compound	symmetry	system	functional	remark	result
Be dissolved in Ni at 750 K	-	-	ML-r2SCAN	-	free energy of grain boundary segregation -0.38 eV
rhombohedral BaGa<sub>2</sub>Sb<sub>2</sub>O<sub>7</sub>	R32, #155	-	ML-r2SCAN	-	high-frequency dielectric constant 3.39
a-Ta<sub>0.8</sub>H<sub>0.15</sub>N<sub>0.05</sub> (2.501 g/cc)	-	-	ML-r²SCAN+rVV10	a learned potential made the glass	Young modulus 196 GPa
tetragonal LiZnAs	P4/nmm, #129	temperature: 300	ML-r2SCAN	-	isotropic average of the lattice thermal conductivity tensor at room temperature without isotopic disorder (phonon Boltzmann equation, r2SCAN meta-GGA) 3.5 W m-1 K-1
orthorhombic Ti<sub>3</sub>PdSb<sub>7</sub> (101)	Imma, #74	-	ML-r2SCAN	-	r²SCAN adsorption energy of Cl -1.48 eV
monoclinic ZrS<sub>3</sub>(001)/rhombohedral Sr<sub>2</sub>NBr(10-14)	-	-	ML-r²SCAN+rVV10 with HSE06 band edges	-	VBO (ZrS<sub>3</sub> relative to Sr<sub>2</sub>NBr) -1.07 eV
rhombohedral PdHf<sub>8</sub>Ge<sub>4</sub>Al<sub>8</sub> (0001)	R3m, #160	-	an ML model of the study of adsorption in HSE06 (starting from r²SCAN's structures)	-	HSE06 ΔE<sub>ads</sub>(O) -1.79 eV
a-Ge<sub>0.49</sub>Se<sub>0.25</sub>Si<sub>0.23</sub>Sb<sub>0.03</sub>	-	-	ML-r²SCAN+rVV10	a learned potential made the glass	ρ 4.49 g/cm^3
TiVO4(NO3)	Pbca	-	ML-GW (G₀W₀@r²SCAN)	-	estimated E<sub>gap</sub> 4.38 eV
tetragonal MgCaSi<sub>2</sub>P<sub>4</sub>	I-4, #82	-	ML-r2SCAN	without LO-TO splitting	top zone-centre optical mode 494 cm⁻¹
tetragonal Ra<sub>4</sub>InGaP<sub>4</sub>F<sub>2</sub> (100)	P4<sub>2</sub>/mcm, #132	-	ML-r²SCAN+rVV10	-	ionization potential 3.34 eV
cubic Mn<sub>2</sub>Ni<sub>3</sub>Si<sub>3</sub> (310)	Im-3m, #229	-	ML-r2SCAN	-	specific surface energy 1.74 J m-2
amorphous germanium-selenium (60 at.% Ge and 40 at.% Se)	-	-	ML-r²SCAN+rVV10	a learned potential made the glass	ρ 4.88 g/cm^3
monoclinic Lu<sub>2</sub>TiN<sub>3</sub>	C2/m, #12	-	ML-r²SCAN+rVV10	-	formation energy from the elements -2.02 eV per atom
monolayer InSe on In(101)	-	-	ML-r²SCAN+rVV10 with HSE06 band edges	this method failed a lab check	Φ<sub>Bn</sub> 0.11 eV
MgMn2W2O9	I-4m2	(112) surface, from the bulk band edges	ML-r2SCAN	-	ionization potential 5.84 eV
amorphous Sb64Te22Zr14 oxide	-	-	ML-r2SCAN	a learned potential made the glass	ε<sub>s</sub> 17.1
Ca2ZnCdS4	Pm	-	ML-r2SCAN	-	shear modulus 20.0 GPa
tetragonal YHf<sub>6</sub>CoC<sub>4</sub>	I4mm, #107	-	ML-r2SCAN	-	shear modulus 102 GPa
hexagonal Mn<sub>12</sub>ZnP<sub>8</sub>Au	P-6m2, #187	-	ML-r²SCAN+rVV10	-	plasma frequency 1.80 eV
hexagonal EuZn<sub>5</sub> (10-12)	P6/mmm, #191	-	ML-r2SCAN	-	vacuum work function 3.67 eV
amorphous Mo76Pb24 oxide	-	-	ML-r²SCAN+rVV10	a learned potential made the glass	formation energy -2.17 eV per atom
a-S<sub>0.76</sub>Ge<sub>0.24</sub>	-	-	ML-HSE06	a learned potential made the glass	estimated band gap excluding tail states 3.19 eV
LaWO4Cl	P21/c	-	ML-r2SCAN	-	CBM effective mass 3.3 m_e
SiPO	P2/m	-	ML-HSE06+D3	-	estimated E<sub>gap</sub> 2.23 eV
P-3m1 HfTe2(0001) on P4/nmm LaOCl(001)	-	-	ML-r²SCAN+rVV10 with HSE06 band edges	this method failed a lab check	Φ<sub>Bn</sub> 2.51 eV
Co(0001) on a SnO(001) substrate	-	-	ML-r²SCAN+rVV10	this method failed a lab check	work of separation (WoS) 1.53 J m-2
tetragonal Zr<sub>7</sub>ScMo<sub>14</sub>W<sub>2</sub> (100)	P4/mmm, #123	-	ML-r2SCAN	-	vacuum work function 3.99 eV
a-S<sub>0.41</sub>Ga<sub>0.35</sub>Si<sub>0.24</sub>	-	-	ML-HSE06	a learned potential made the glass	estimated band gap excluding tail states 2.33 eV
rhombohedral HgLaAsSe (11-26)	R3m, #160	-	ML-r²SCAN+rVV10	-	ionization potential 4.73 eV
La<sub>3</sub>Co–amorphous Al<sub>2</sub>O<sub>3</sub> interface	-	-	ML-r2SCAN	a learned potential made the glass	rigid work of separation 2.88 J m-2
hexagonal Cs<sub>2</sub>Pb<sub>2</sub>Te<sub>3</sub>	P6<sub>3</sub>/mmc, #194	-	ML-HSE06	-	estimated E<sub>gap</sub> 1.36 eV